Estimated by a model fitted to DFT

Q: What does surrogate r²SCAN+rVV10 give for Mg(0001)/CaWO4(112) (remark: this method failed a lab check: a work of adhesion's change between two substrates)?
A: The work of separation is 0.6 J/m².

Q: What does surrogate r²SCAN+rVV10 give for NiSi2(110) covered by Nb2GaC(0001)?
A: The work of separation is 4.4 J/m².

Task: estimate the surrogate r²SCAN+rVV10 result for Pt2Si(100) covered by ZrNi3(10-11).
Answer: work of separation 3.9 J/m²

Task: estimate the surrogate r²SCAN+rVV10 result for Pm-3m SrTl(100) on I-42d CuInSe2(101) (remark: this method failed a lab check: work of separation).
Answer: work of separation 1.7 J/m²

Q: What does surrogate r²SCAN+rVV10 give for NaHoS2(0001) covered by Ba2PCl(0001)?
A: The work of separation is 0.1 J/m².

Task: estimate the surrogate r²SCAN+rVV10 result for SrCaSn(100) covered by NaRhO2(0001).
Answer: work of separation 1.6 J/m²

Q: What does surrogate r²SCAN+rVV10 give for P63/mmc Ti2GaN(10-11) on Pm-3n Cr3Si(100)?
A: The work of separation is 3.3 J/m².

Task: estimate the surrogate r²SCAN+rVV10 result for Ti3AlN(100) covered by Ta5B6(111).
Answer: work of separation 3.5 J/m²

Q: What does surrogate r²SCAN+rVV10 give for P63/mmc Tc(10-10) on R-3m KLaS2(10-14) (remark: this method failed a lab check: work of separation)?
A: The work of separation is 1.6 J/m².

Q: What does surrogate r²SCAN+rVV10 give for Li(110)/C-terminated Ti3AlC(111) (remark: this method has passed no lab check, and failed one on pairs that react)?
A: The work of separation is 2.4 J/m².

Q: What does surrogate r²SCAN+rVV10 give for Mg(0001)/ZnO(11−20) (remark: this method failed a lab check: a work of adhesion's change between two substrates)?
A: The work of separation is 1.4 J/m².

Q: What does surrogate r²SCAN+rVV10 give for Pm-3m PrHg(111) on F-43m SiC(111)B (remark: this method failed a lab check: work of separation)?
A: The work of separation is 3.2 J/m².

Q: What does surrogate r²SCAN+rVV10 give for Sr2NBr(0001) covered by V2GaC(0001) (remark: this method failed a lab check: work of separation)?
A: The work of separation is 0.9 J/m².

Task: estimate the surrogate r²SCAN+rVV10 result for cubic ZnS(100) covered by Sr2Nb2O7(010).
Answer: work of separation 0.7 J/m²

Q: What does surrogate r²SCAN+rVV10 give for Zr(0001)/B-terminated ScB2(0001) (remark: this method has passed no lab check, and failed one on pairs that react)?
A: The work of separation is 7.9 J/m².

Task: estimate the surrogate r²SCAN+rVV10 result for PbS(110) covered by MgGeP2(100).
Answer: work of separation 0.5 J/m²